# Surrogate-model predictions for materials that may not exist (not simulated directly)

Calculations on crystalline MoZrN2/HfO2, with 4.5 O/nm² at the interface with ML-r2SCAN (remark: a learned potential made the glass) yield a W_sep (unrelaxed) of 4.72 J m-2.
Calculations on crystalline Lu3Pb/SiO2 with ML-r2SCAN (remark: a learned potential made the glass) yield a W_sep (unrelaxed) of 2.90 J m-2.
Calculations on largely disordered BaMo/HfO2, with 4.5 O/nm² at the interface with ML-r2SCAN (remark: a learned potential made the glass) yield a W_sep (unrelaxed) of 2.70 J m-2.
With ML-r2SCAN, we obtain for largely disordered Pb3Ru/HfO2, with 4.5 O/nm² at the interface (remark: a learned potential made the glass) a W_sep (unrelaxed) of 1.94 J m-2.
With ML-r2SCAN, we obtain for crystalline MoNbC2/SiO2 (remark: a learned potential made the glass) a W_sep (unrelaxed) of 0.65 J m-2.
Calculations on Ba3In/Al2O3, with 7 O/nm² at the interface with ML-r2SCAN (remark: a learned potential made the glass) yield a W_sep (unrelaxed) of 2.41 J m-2.
Calculations on Au3Ga/Al2O3 with ML-r2SCAN (remark: a learned potential made the glass) yield a W_sep (unrelaxed) of 0.84 J m-2.
With ML-r2SCAN, we obtain for crystalline Mo3Ti/Al2O3 (remark: a learned potential made the glass) a W_sep (unrelaxed) of 2.72 J m-2.
With ML-r2SCAN, we obtain for Lu3Ag/SiO2 (remark: a learned potential made the glass) a W_sep (unrelaxed) of 3.18 J m-2.
With ML-r2SCAN, we obtain for HfSi/ZrO2, with 2 O/nm² at the interface (remark: a learned potential made the glass) a W_sep (unrelaxed) of 3.47 J m-2.
Calculations on crystalline Sc3TaC4/ZrO2 with ML-r2SCAN (remark: a learned potential made the glass) yield a W_sep (unrelaxed) of 4.26 J m-2.
With ML-r2SCAN, we obtain for Sn3Ir/HfO2 (remark: a learned potential made the glass) a W_sep (unrelaxed) of 0.41 J m-2.